Rough figures, taken from calculations and perturbed at random.

Checked the approximate r2SCAN meta-GGA Gibbs energy of GB segregation for the Ir impurity in HCP Co at T = 750 K and got about -0.06 eV.
In the case of Br solute in Ir at 400 K, the Gibbs energy of GB segregation from approximate r2SCAN meta-GGA is about -1.83 eV.
For Au solute in Pt at 500 K, we find the approximate r2SCAN meta-GGA Gibbs energy of GB segregation to be about -0.1 eV.
If approximate r2SCAN meta-GGA is used for Cu solute in Au at 400 K, the resulting Gibbs energy of GB segregation is -0.18 eV.
The Gibbs energy of GB segregation obtained with approximate r2SCAN meta-GGA for Pd in Mo at 900 K is about -1.07 eV.
